{"formula": "Na₄Zn₃Se₅", "sg": "Pnma", "case": "As dopant on a Se site (AsSe)", "xc": "an ML model of the study of a defect (r2SCAN, against HSE06's band edges)", "remark": "further charges may be stable", "defect's formation energy in mid-gap, under the growth that favours it [eV]": 0.69}
{"formula": "GeSi₂O₂", "sg": "P1", "xc": "ML-HSE06", "electronic permittivity": 5.77}
{"formula": "GaW on amorphous HfO2", "xc": "ML-r²SCAN", "remark": "a learned potential made the glass; this method failed a lab check", "effective work function [eV]": 3.94}
{"formula": "AgNbO3/LaAl0.5Ga0.5O3 on PrScO3(001)", "xc": "an ML model of a dielectric-dependent hybrid + SOC", "remark": "this method failed a lab check", "hole barrier from the first layer into the second [eV]": 0.75}
{"formula": "Na2Ba3(CN2)4", "sg": "C2/c", "xc": "ML-r²SCAN", "electronic permittivity": 3.36}
{"formula": "a-ZrO₂/Fe₃Sc interface", "xc": "ML-r²SCAN", "remark": "a learned potential made the glass; this method failed a lab check", "effective work function [eV]": 3.74}
{"formula": "fcc Cu", "case": "dilute Bi dopant", "xc": "ML-r²SCAN", "heat of solution from its element [eV]": 1.93}
{"formula": "VFe₄Ru(11-22) surface", "sg": "P3m1", "xc": "ML-r²SCAN", "surface energy [J/m2]": 2.70}
{"formula": "ordered NaIn₀.₅Al₀.₅S₂", "sg": "P3", "xc": "ML-r²SCAN", "hole mass [m_e]": 2.61}
{"formula": "VS₂/1L-MoSe₂", "xc": "ML-r2SCAN+rVV10", "unrelaxed work of separation [J/m²]": 0.35}
{"formula": "ZnP₃₆C₃₆(10-11) surface", "sg": "P-3m1", "xc": "ML-r²SCAN", "surface energy [J/m2]": 1.80}
{"formula": "ordered AgBTe₁.₅S₀.₅", "sg": "C2", "case": "Sb dopant on a Te site (SbTe), Δμ at the growth limit of lowest defect ΔH_f", "xc": "ML-r2SCAN+rVV10 with HSE06 band edges", "remark": "further charges may be stable", "formation energy with Fermi level in mid gap [eV]": 0.88}